Estimates from a network trained on simulations for materials that may not exist (not calculations)

[ML-HSE06] Sc7NbIn8N13 (I4/mmm): predicted VBM–CBM gap = 0.00 eV
[ML-HSE06 with spin–orbit coupling] In0.875Al0.125As0.8125Sb0.1875/In0.9375Ga0.0625As0.8125P0.1875 heterojunction on AlP0.0625Sb0.9375(001) (remark: this method failed a lab check): CBM of In0.9375Ga0.0625As0.8125P0.1875 relative to In0.875Al0.125As0.8125Sb0.1875 = -0.11 eV
[ML-r2SCAN] Ca15Y9O32 (P1): predicted VBM–CBM gap = 0.65 eV
[ML-r²SCAN with HSE06's shift] a-La2O3-TiO2-SiO2-ZrO2 (25.1 mol% SiO2, 19.8 mol% La2O3 and 16.8 mol% ZrO2, balance TiO2) (remark: a learned potential made the glass; this method failed a lab check): predicted Tauc gap = 4.56 eV
[ML-r²SCAN+rVV10] a-Nb2O5-SiO2-TeO2 (40.8 mol% Nb2O5 and 8.5 mol% TeO2, balance SiO2) (remark: a learned potential made the glass): modulus of elasticity = 60 GPa
[ML-r²SCAN with HSE06's shift] a-As5Ge24Se71 (remark: a learned potential made the glass; this method failed a lab check): predicted Tauc gap = 1.74 eV
[ML-r²SCAN with HSE06's shift] a-Al0.71W0.29OxNy (N/(N+O) = 0.05) (remark: a learned potential made the glass; this method failed a lab check): predicted Tauc gap = 4.17 eV
[ML-r2SCAN] a-P22Si40Ta21Zr17 (remark: a learned potential made the glass; the modulus is about 15% above a fully relaxed glass's): modulus of elasticity = 148 GPa
[ML-r²SCAN+rVV10] rhombohedral bismuth triiodide (0001) on top of cubic indium phosphide (100), lattice match 4 (remark: this method failed a lab check): work of separation (WoS) = 0.28 J/m^2
[ML-r2SCAN] AgPdNbO4 (P1) (remark: without LO-TO splitting): highest optical phonon frequency at Γ = 796 cm⁻¹
[ML-r2SCAN] Ba4Sn3O10 (Cmce) (remark: without LO-TO splitting): highest optical phonon frequency at Γ = 746 cm⁻¹
[ML-r²SCAN+rVV10] hexagonal indium nitride (11-20) on top of rhombohedral magnesium cyanamide (11-20) (remark: this method failed a lab check): work of separation (WoS) = 0.89 J/m^2
[ML-r2SCAN] Zr31SiN32 (Pm-3m): shear modulus of elasticity = 158 GPa
[ML-r²SCAN with HSE06 band edges] AgZn2BS4 (I-42m), V_{S}, in the growth environment that most promotes this defect (remark: further charges may be stable): midgap formation energy = 2.49 eV
[ML-r²SCAN with HSE06 band edges] lutetium diboride/gallium antimonide (100) contact (remark: this method failed a lab check): φBn = 0.30 eV
[ML-r2SCAN] LaHf2ZrO4 (R-3m), (01-15) facet: work function Φ = 2.88 eV
[ML-HSE06 with spin–orbit coupling] MgS/Cd0.375Mg0.625S0.4375Se0.5625 on Zn0.375Cd0.625Se(001) (remark: this method failed a lab check): VBM of MgS relative to Cd0.375Mg0.625S0.4375Se0.5625 = -0.68 eV
[ML-r2SCAN] Ru3Cr on a zirconia substrate (remark: a learned potential made the glass; this method failed a lab check): eWF = 4.35 eV
[ML-r²SCAN+rVV10] two-layer WCu2Te4 (remark: this method failed a lab check): reversible work of separation per unit interface area = 0.338 J/m^2
[ML-r2SCAN] Nb3Mo2Fe (P4/mmm), (116) facet: work function Φ = 3.86 eV
[ML-r2SCAN] Ni2(O2)F2 (C2/m), (001) surface, from the bulk band edges: ionization potential = 7.48 eV
[ML-r2SCAN] amorphous SiO2/HfO2 stack with an oxide layer whose cations are 75% actinium and 25% samarium (remark: a learned potential made the glass; this method failed a lab check; the HfO2 is largely crystalline): threshold-voltage change (ΔVTH) = -0.575 V
[ML-r²SCAN+rVV10] two-layer NiAsS3 (remark: this method failed a lab check): reversible work of separation per unit interface area = 0.296 J/m^2
[ML-r²SCAN+rVV10] C15H15O2RuS (P-1): shear modulus of elasticity = 5.3 GPa